Estimated by a model fitted to DFT

Crystal; Space group; System; Functional; Result
Hf0.5Zr0.5O2 in hafnia's polar orthorhombic form, with Hf and Zr in alternate (001) planes; -; oxygen at a hafnium site next to a scandium atom occupying a hafnium site; surrogate HSE06; binding energy (positive if they attract) (Fermi level at the host's own trapped hole's level) 0.15 eV
tetragonal SrTiO3; I4/mcm; complex of substitutional Cu on the Ti site and Na occupying one Sr site at nearest-neighbour separation; surrogate HSE06; binding energy evaluated at mid-gap -0.13 eV
cubic Y2O3; -; nearest-neighbour pair of one B atom in place of a host Y atom and one N atom in place of a host O atom; ML-predicted HSE06; binding energy (attraction positive) for B_Y(0) + N_O(-1) → B_Y–N_O(-1) 0.66 eV
hexagonal La2O3; -; Y-on-La substitution adjacent to Na at an interstitial site; surrogate HSE06; pair binding energy at total charge -1 0.27 eV
B1 MgO; -; interstitial H next to interstitial K; estimated HSE06; binding energy for H_i(+1) + K_i(+1) → H_i–K_i(+2) -0.19 eV
monoclinic ZrO2; -; nearest-neighbour configuration of interstitial H and Ba on the Zr sublattice; ML-estimated HSE06; binding energy (positive if they attract) (Ba_Zr(+1) + H_i(+1) → Ba_Zr–H_i(+2)) 0.25 eV
zinc-blende SiGe; F-43m; Mn substituting for Si immediately neighbouring one O atom in an interstitial position, an ordered alloy; surrogate HSE06; Fermi-level-dependent binding energy at the conduction band's bottom 0.44 eV
HfSiO4; I41/amd; substitutional barium on the hafnium sublattice paired with iron at a silicon site; ML-predicted HSE06; binding energy with the Fermi level at the conduction band's bottom -1.27 eV
crystalline InGaZnO4, with Ga and Zn ordered in rows; -; iron on the gallium site next to tantalum substituting for zinc; ML-estimated HSE06; energy released by the reaction Fe_Ga(-1) + Ta_Zn(+1) → Fe_Ga–Ta_Zn(0) 0.61 eV
polar orthorhombic HfO2; -; Se substituting for O and the F_O substitutional defect side by side; ML-estimated HSE06; binding energy evaluated at the conduction band's bottom 0.85 eV
In0.5Ga0.5As, with In and Ga in alternate (001) planes (the real alloy is mostly random); -; extra Cl atom between lattice sites and interstitial F side by side; surrogate HSE06; E_B (neutral) 1.27 eV
zinc-blende InP; -; As_In-Mg_In complex; estimated HSE06; fixed-charge binding energy (q = -1) 0.12 eV
alpha-quartz SiO2; -; Be_Si substitution paired with P at a Si site; surrogate HSE06; binding energy (positive if they attract) (Be_Si(-1) + P_Si(+1) → Be_Si–P_Si(0)) 1.54 eV
germanium; -; 1NN complex of substitutional Se on the Ge site with an interstitial N atom; ML-estimated HSE06; equilibrium binding energy at mid-gap 1.09 eV
cubic In2O3; -; nearest-neighbour configuration of the Ni_i defect and one As atom in place of a host O atom; ML-HSE06; binding energy (positive if they attract) (As_O(-1) + Ni_i(+1) → As_O–Ni_i(0)) 0.92 eV
diamond; -; nearest-neighbor pair of a Pt_C substitution and B on the C site; ML-predicted HSE06; neutral-state association energy 3.12 eV
c-Si; -; interstitial Be next to interstitial Li; ML-estimated HSE06; binding energy for E_F pinned at mid-gap 0.45 eV
4H-SiC; -; Ga on Si's site next to Te on Si's site; ML-HSE06; binding energy (positive if they attract) (Ga_Si(-1) + Te_Si(0) → Ga_Si–Te_Si(-1)) 0.13 eV
cubic GaAs; -; extra, interstitial Mn atom beside Be substituting for Ga; surrogate HSE06; binding energy evaluated at the conduction band's bottom 0.22 eV
zinc-blende CdTe; F-43m; Ag on the Cd site next to Si replacing a Cd atom; ML-HSE06; Fermi-level-dependent binding energy at the valence band's top 0.48 eV
zircon, ZrSiO4; -; V_O vacancy beside substitutional Be on the Zr sublattice; ML-predicted HSE06; binding energy, neutral complex from neutral partners 6.97 eV
2H-WSe2; -; La on the W sublattice and In occupying one W site side by side; estimated HSE06; complex binding energy, In_W(0) + La_W(+1) → In_W–La_W(+1) 0.94 eV
cuprite Cu2O; -; Ni substituting for Cu and Al on the Cu sublattice on neighbouring sites; ML-HSE06; binding energy (attraction positive) for Al_Cu(+1) + Ni_Cu(0) → Al_Cu–Ni_Cu(+1) 0.34 eV
rutile SnO2; -; F on O's site next to Sr on Sn's site; ML-HSE06; binding energy (positive if they attract) (F_O(+1) + Sr_Sn(-1) → F_O–Sr_Sn(0)) 1.28 eV
beta-Si3N4; -; one Fe atom in an interstitial position and the C-on-N substitution side by side; estimated HSE06; energy lowering upon pairing, C_N(0) + Fe_i(+1) → C_N–Fe_i(+1) 1.37 eV
h-BN; -; 1NN complex of substitutional B on the N site with In at a site normally held by B; ML-predicted HSE06; energy released by the reaction B_N(-1) + In_B(0) → B_N–In_B(-1) 1.23 eV
zinc-blende ZnSe; -; In substituting for Zn with La at a site normally held by Zn as its nearest neighbour; ML-estimated HSE06; binding energy of the neutral pair -0.25 eV
quartz-type GeO2; -; Ag_Ge-Ta_Ge complex; ML-predicted HSE06; equilibrium binding energy at the conduction band's bottom 1.9 eV
monoclinic Ga2O3; -; Br-on-O substitution adjacent to the Br_O substitutional defect; surrogate HSE06; binding energy (positive if they attract) (Br_O(+1) + Br_O(+1) → Br_O–Br_O(+2)) -0.32 eV
wurtzite GaN; -; Mn at an interstitial site and Mg on the Ga sublattice on neighbouring sites; estimated HSE06; binding energy (positive if they attract) (Fermi level at mid-gap) 1.47 eV
litharge-type SnO; -; barium atom occupying a tin site next to a V_Sn vacancy; surrogate HSE06; neutral complex dissociation energy 0.79 eV
w-AlN; -; Y on the Al site beside S on the N site; surrogate HSE06; binding energy, neutral complex from neutral partners 0.17 eV